Neural-network predictions for materials that may not exist (not first-principles results):

ML-r²SCAN+rVV10 with HSE06 band edges run on Rh(111)/CeO₂(111) finished: Ec − EF at the interface = 0.90 eV